Room-temperature ML-estimated fundamental gap of In4Ba4SiSe12: 2.26 eV
Room-temperature ML-estimated fundamental gap of Cu2CdBr4 (copper cadmium bromide): 3.00 eV
Room-temperature ML-estimated fundamental gap of MgKGdO3 (magnesium potassium gadolinium oxide) (Cmcm): 6.12 eV
Room-temperature ML-estimated fundamental gap of CuH2S2 (P-3m1): 2.07 eV
Room-temperature ML-estimated fundamental gap of Ba1.5Sr0.5CdSO6 (P21/c): 4.59 eV
Room-temperature ML-estimated fundamental gap of Hg2Ag4In3LaS10: 2.46 eV
Room-temperature ML-estimated fundamental gap of Sc2S2.95O0.05: 2.24 eV
Room-temperature ML-estimated fundamental gap of GaSb0.4As0.6: 0.84 eV
Room-temperature ML-estimated fundamental gap of H2Ge0.6Ti5.4O13 (C2/m): 3.50 eV
Room-temperature ML-estimated fundamental gap of SnSe0.91I0.09: 1.00 eV
Room-temperature ML-estimated fundamental gap of PrO0.5F0.5SbSe2: 1.07 eV
Room-temperature ML-estimated fundamental gap of KBCo2Cl2O3: 3.57 eV
Room-temperature ML-estimated fundamental gap of NaBr0.99Cl0.01 (Fm-3m): 7.11 eV
Room-temperature ML-estimated fundamental gap of LaCu0.9Ag0.1TeO (P4/nmm): 2.34 eV
Room-temperature ML-estimated fundamental gap of Ge0.9Ti0.1Te: 0.78 eV
Room-temperature ML-estimated fundamental gap of Ba2.99Ni0.01N0.92O0.06Sb (Pm-3m): 1.51 eV